Surrogate-model predictions

[ML-predicted r2SCAN+rVV10] AgTaF6(110) covered by YbHg(100) (remark: this method failed a lab check: work of separation): work of separation = 2.19 J/m²
[ML-predicted r2SCAN+rVV10] FeP2(010) covered by MnTiO3(01-12): work of separation = 1.35 J/m²
[ML-predicted r2SCAN+rVV10] Fm-3m AcH2(111) on R-3m RbNdO2(0001) (remark: this method failed a lab check: work of separation): work of separation = 0.17 J/m²
[ML-predicted r2SCAN+rVV10] Rh2P(100) covered by NdSb(100): work of separation = 2.86 J/m²
[ML-predicted r2SCAN+rVV10] P-3m1 HfTe2(0001) on P63mc CdS(0001)B (remark: this method failed a lab check: work of separation): work of separation = 0.38 J/m²
[ML-predicted r2SCAN+rVV10] Fddd RuAl2(001) on P-421m BaTe3(101): work of separation = 1.16 J/m²
[ML-predicted r2SCAN+rVV10] CdCl2(0001) covered by HfN(100) (remark: this method failed a lab check: work of separation): work of separation = 0.83 J/m²
[ML-predicted r2SCAN+rVV10] TaIr3(111) covered by NdHg(110): work of separation = 3.16 J/m²